Predictions of a model fitted to DFT for real and hypothetical materials (not simulated directly)

At the ML-HSE06+SOC level, Al0.75Ga0.25As0.25Sb0.75/AlAs0.6875Sb0.3125 on GaSb(001) (remark: this method failed a lab check) shows a barrier height for electrons going from Al$_{0.75}$Ga$_{0.25}$As$_{0.25}$Sb$_{0.75}$ to AlAs$_{0.6875}$Sb$_{0.3125}$ of -0.35 eV.